Machine-learning estimates, not calculations

I4/mmm Dy2O2Te (102)/I222 Ag2BaSnSe4 (001)
functional: ML-estimated r2SCAN+rVV10
work of separation W_sep: 0.54 J/m²

Pm-3m Ba3SnO (110)/Pm-3m KTaO3 (110)
functional: ML-estimated r2SCAN+rVV10
remark: this method failed a lab check: work of separation
work of separation W_sep: 0.89 J/m²

Pmmn CuTe(001) on Pnma InSbS3(001)
functional: ML-estimated r2SCAN+rVV10
remark: this method failed a lab check: work of separation
work of separation W_sep: 0.27 J/m²

Au(001) on Y2O3(110) (bixbyite structure)
functional: ML-estimated r2SCAN+rVV10
remark: this method failed a lab check: a work of adhesion's change between two substrates
work of separation W_sep: 1.05 J/m²

P63/mmc NiAs(10-10) on I4/mmm Mn2Au(001)
functional: ML-estimated r2SCAN+rVV10
work of separation W_sep: 2.7 J/m²

Fm-3m Al (100)/Cmc21 BaMgF4 (010)
functional: ML-estimated r2SCAN+rVV10
remark: this method failed a lab check: work of separation
work of separation W_sep: 0.29 J/m²

Pm-3m LuMg (110)/Pbcn CaNb2O6 (010)
functional: ML-estimated r2SCAN+rVV10
remark: this method failed a lab check: work of separation
work of separation W_sep: 2.2 J/m²

Cc Cu2SiS3 (010)/Ama2 Sr2SnS4 (100)
functional: ML-estimated r2SCAN+rVV10
work of separation W_sep: 0.83 J/m²

Cmcm ScSi (010)/Pmmn Cu3Al (100)
functional: ML-estimated r2SCAN+rVV10
work of separation W_sep: 2.28 J/m²

Fm-3m Rb2O (111)/R-3m KSmS2 (0001)
functional: ML-estimated r2SCAN+rVV10
work of separation W_sep: 0.59 J/m²

Pm-3m NbRh3 (100)/Fm-3m CsF (100)
functional: ML-estimated r2SCAN+rVV10
remark: this method failed a lab check: work of separation
work of separation W_sep: 0.58 J/m²

C2/m TaAs2 (20-1)/P-3m1 BaMg2As2 (10-11)
functional: ML-estimated r2SCAN+rVV10
remark: this method failed a lab check: work of separation
work of separation W_sep: 0.82 J/m²

BaF2 (110) with a Sc (0001) overlayer
functional: ML-estimated r2SCAN+rVV10
remark: this method failed a lab check: a work of adhesion's change between two substrates
work of separation W_sep: 0.87 J/m²

I4/mcm CoSn2 (100)/R-3m Bi2Se3 (0001)
functional: ML-estimated r2SCAN+rVV10
remark: this method failed a lab check: work of separation
work of separation W_sep: 0.41 J/m²

Pmmn RuB2 (100)/P63/mmc Re (0001)
functional: ML-estimated r2SCAN+rVV10
work of separation W_sep: 4.95 J/m²

P6/mmm AlB2 (10-11)/I41/amd LuPO4 (110)
functional: ML-estimated r2SCAN+rVV10
remark: this method failed a lab check: work of separation
work of separation W_sep: 0.69 J/m²

Pnma Nb2C (100)/P42/mnm CrO2 (100)
functional: ML-estimated r2SCAN+rVV10
work of separation W_sep: 3.23 J/m²

WO3 (001) with an Al (111) overlayer
functional: ML-estimated r2SCAN+rVV10
remark: this method failed a lab check: a work of adhesion's change between two substrates
work of separation W_sep: 1.42 J/m²

Pm-3m TiRu (110)/P-62m Pd2Ge (10-10)
functional: ML-estimated r2SCAN+rVV10
work of separation W_sep: 4.07 J/m²

Pm-3m LaCd (100)/I4/mcm Co2B (101)
functional: ML-estimated r2SCAN+rVV10
work of separation W_sep: 3.65 J/m²

I4/mcm RbN3 (001)/I4/mmm Ba2ZnN2 (001)
functional: ML-estimated r2SCAN+rVV10
work of separation W_sep: 0.51 J/m²

P6/mmm ThIr5 (10-10)/P-62m Pd2Si (10-10)
functional: ML-estimated r2SCAN+rVV10
work of separation W_sep: 3.83 J/m²

Cmcm CaPtO3 (011)/Fm-3m PbSe (100)
functional: ML-estimated r2SCAN+rVV10
work of separation W_sep: 1.3 J/m²

P63/mmc Er (10-11)/Fm-3m BaF2 (110)
functional: ML-estimated r2SCAN+rVV10
remark: this method failed a lab check: work of separation
work of separation W_sep: 0.92 J/m²